Properties predicted by machine learning for materials that may not exist (not first-principles results).

Calculations on an InBr(010) [Cmcm]/LaCuOS(101) [P4/nmm] junction, lattice match 2 with ML-r2SCAN+rVV10 (remark: this method failed a lab check) yield a work of separation W_sep of 0.63 J/m².
With ML-r2SCAN+rVV10, we obtain for F-43m GaSb(110) on P4/nmm BaHBr(001) (remark: this method failed a lab check) a work of separation W_sep of 0.20 J/m².
With ML-r2SCAN+rVV10, we obtain for amorphous Si67B26Al7 oxynitride with 23% N (remark: a learned potential made the glass) an energy of formation of -2.37 eV atom⁻¹.
With ML-r2SCAN with hybrid band edges, we obtain for the Zn0.6Y0.4O1.2–InGaAs2 interface (remark: a learned potential made the glass; this method failed a lab check) an electron barrier height of 1.28 eV.
With ML-HSE06 + SOC, we obtain for In0.3125Al0.3125Ga0.375As0.4375Sb0.5625/In0.25Al0.75As0.3125Sb0.6875, coherently strained to (001)-oriented GaSb (remark: this method failed a lab check) a VBO (In0.3125Al0.3125Ga0.375As0.4375Sb0.5625 − In0.25Al0.75As0.3125Sb0.6875) of 0.13 eV.
With ML-DFT (r2SCAN), we obtain for the (101) surface of tetragonal LaGeSe (P4/nmm, No. 129) an E_vac − E_F of 4.19 eV.
With ML-r2SCAN+rVV10 with HSE06 band edges, we obtain for a SiO2(10-10) [P3_221]/SrMg2Sb2(0001) [P-3m1] heterostructure a VBO (SiO2 − SrMg2Sb2) of -4.45 eV.
Calculations on amorphous SiO2/HfO2 with an oxide layer of 75% Mo and 25% Tc with ML-DFT (r2SCAN) (remark: a learned potential made the glass; this method failed a lab check; the HfO2 is largely crystalline) yield a threshold voltage shift of -0.226 V.
With ML-hybrid DFT (HSE06), we obtain for a niobium atom occupying a zirconium lattice site in cubic Ba2ZrTiO6 (Fm-3m, No. 225) (remark: further charges may be stable) a (0/+1) level relative to the valence band maximum of 3.59 eV.
With ML-DFT (r2SCAN), we obtain for monoclinic Ag6Si2O7 (P2/c, No. 13) a predicted energy gap of 0.57 eV.
Calculations on rhombohedral NaCu3Ti4Al12 (R-3m, No. 166) with ML-DFT (r2SCAN) yield an incompressibility of 104 GPa.
With ML-DFT (r2SCAN), we obtain for TlSc5O8 (C2/m) an electron effective mass m* of 1.54 m_0.
Calculations on the (0001) surface of hexagonal RhSb (P6_3/mmc, No. 194) with ML-DFT (r2SCAN) yield a surface energy of 1.36 J/m².
With ML-r2SCAN+rVV10, we obtain for amorphous La53Ca25Se22 oxide (remark: a learned potential made the glass) an energy of formation of -3.03 eV atom⁻¹.
Calculations on interstitial calcium in cubic Li2CaSi (P-43m, No. 215) with ML-hybrid DFT (HSE06) (remark: further charges may be stable) yield a (0/+1) level relative to the valence band maximum of 0.57 eV.
Calculations on amorphous SiO2/HfO2 with an oxide layer of 50% Al and 50% Li with ML-DFT (r2SCAN) (remark: a learned potential made the glass; this method failed a lab check; the HfO2 is largely crystalline) yield a threshold voltage shift of -0.511 V.
Calculations on the Mo(110)/N-terminated antiperovskite-type Ti3AlN(001) interface with ML-r2SCAN+rVV10 (remark: this method failed a lab check) yield a work of separation W_sep of 3.84 J/m².
With ML-hybrid DFT (HSE06), we obtain for F on Se's site in NaPrSe2 (Fd-3m) (remark: further charges may be stable; 4f levels left out) a (0/+1) level relative to the valence band maximum of 2.36 eV.
Calculations on monoclinic H12C2N6O7 (P2_1/c, No. 14) with ML-r2SCAN+rVV10 yield a hole mass of 15.0 m_0.
With ML-r2SCAN+rVV10, we obtain for orthorhombic C2H2BrN3 (Pbca, No. 61) an incompressibility of 14.0 GPa.
Calculations on barium-gallium-selenium glass (31 at.% Ba, 30 at.% Ga and 39 at.% Se) with ML-r2SCAN+rVV10 (remark: a learned potential made the glass) yield a Young's modulus (Y) of 34.0 GPa.
With ML-DFT (r2SCAN), we obtain for tetragonal Ti5B2P (I4/mcm, No. 140) a heat of formation of -0.84 eV atom⁻¹.
Calculations on the (010) surface of BaPdO2 (Cmcm) with ML-RPBE yield a RPBE adsorption energy of H of 0.00 eV.
With ML-HSE06 on a learned potential's paths, we obtain for migration of the selenium vacancy in cubic Gd2Sn2Se7 (Fd-3m, No. 227) (ion charge: -2, path: the easiest) an activation barrier for hopping of 0.71 eV.